Surrogate-model predictions

tetragonal Cu₂CdSiTe₄ (110)/cubic ScNiSb (110) interface
functional: estimated r²SCAN+rVV10
ideal work of separation (W_sep): 1.46 J/m²

P-3m1 Rb2PtC2(10-10) on P-3m1 CaI2(0001)
functional: estimated r²SCAN+rVV10
ideal work of separation (W_sep): 0.17 J/m²

cubic Nb₃Ge (100)/pyrochlore Bi₂Ru₂O₇ (111) interface
functional: estimated r²SCAN+rVV10
ideal work of separation (W_sep): 4.04 J/m²

tetragonal V₃B₂ (100)/chalcopyrite CuBS₂ (110) interface
functional: estimated r²SCAN+rVV10
remark: this method failed a lab check: work of separation
ideal work of separation (W_sep): 2.6 J/m²

Cmcm ZrSi(001) on P2/c InTaO4(110)
functional: estimated r²SCAN+rVV10
remark: this method failed a lab check: work of separation
ideal work of separation (W_sep): 1.94 J/m²

R32 Ni3S2(10-11) on P4/mmm TiAl(001)
functional: estimated r²SCAN+rVV10
ideal work of separation (W_sep): 4.11 J/m²

tetragonal Co₂B (101)/cubic V₃Ge (110) interface
functional: estimated r²SCAN+rVV10
ideal work of separation (W_sep): 5.67 J/m²

cubic CoGa (110)/cubic TiIr₃ (110) interface
functional: estimated r²SCAN+rVV10
ideal work of separation (W_sep): 4.72 J/m²

hexagonal Ho (101̄0)/hexagonal MoN (101̄0) interface
functional: estimated r²SCAN+rVV10
ideal work of separation (W_sep): 3.86 J/m²

tetragonal AgInSe₂ (101)/orthorhombic La₂TiO₅ (001) interface
functional: estimated r²SCAN+rVV10
ideal work of separation (W_sep): 0.87 J/m²

tetragonal TaMoN (001)/fcc Ag (100) interface
functional: estimated r²SCAN+rVV10
ideal work of separation (W_sep): 1.58 J/m²

Fm-3m Co(100) on Fm-3m Pt(111)
functional: estimated r²SCAN+rVV10
ideal work of separation (W_sep): 5.07 J/m²

pyrite-type PdSb₂ (100)/fluorite-type NiSi₂ (111) interface
functional: estimated r²SCAN+rVV10
ideal work of separation (W_sep): 1.32 J/m²

hexagonal Zr₅Al₃C (0001)/zinc-blende ZnTe (111)B interface
functional: estimated r²SCAN+rVV10
remark: this method failed a lab check: work of separation
ideal work of separation (W_sep): 1.57 J/m²

orthorhombic CaTiO₃ (010)/rhombohedral BaSnF₆ (101̄0) interface
functional: estimated r²SCAN+rVV10
ideal work of separation (W_sep): 0.99 J/m²

hexagonal AlB₂ (101̄1)/bcc Li (100) interface
functional: estimated r²SCAN+rVV10
ideal work of separation (W_sep): 1.92 J/m²

tetragonal ZnSiAs₂ (110)/rhombohedral RbTbSe₂ (101̄1) interface
functional: estimated r²SCAN+rVV10
ideal work of separation (W_sep): 0.33 J/m²

tetragonal Zr₅Te₄ (100)/cubic antiperovskite Ca₃PN (110) interface
functional: estimated r²SCAN+rVV10
remark: this method failed a lab check: work of separation
ideal work of separation (W_sep): 0.42 J/m²

tetragonal YB₄ (100)/hexagonal MoTe₂ (0001) interface
functional: estimated r²SCAN+rVV10
remark: this method failed a lab check: work of separation
ideal work of separation (W_sep): 0.62 J/m²

Pb (111)/CaO (110)
functional: estimated r²SCAN+rVV10
remark: this method failed a lab check: a work of adhesion's change between two substrates
separation work: 0.92 J/m²

δ-Ni₂Si (100)/cubic C (110) interface
functional: estimated r²SCAN+rVV10
remark: this method failed a lab check: work of separation
ideal work of separation (W_sep): 4.21 J/m²

Ir (111)/W₂B (101)
functional: estimated r²SCAN+rVV10
remark: this method has passed no lab check, and failed one on pairs that react
separation work: 5.57 J/m²

Fd-3m Ca2Nb2O7(110) on F-43m GaSb(110)
functional: estimated r²SCAN+rVV10
ideal work of separation (W_sep): 0.41 J/m²

rock-salt TbAs (100)/cubic InP (110) interface
functional: estimated r²SCAN+rVV10
remark: this method failed a lab check: work of separation
ideal work of separation (W_sep): 0.87 J/m²